Machine-learning estimates, not calculations

1. o-HfO2 (Pca21), complex formed by P incorporated on the Hf sublattice and an O self-interstitial (P_{Hf}–O_{i}): surrogate HSE06 (remark: shallow levels aren't counted) (-3/-1) level relative to the valence band maximum 4.5 eV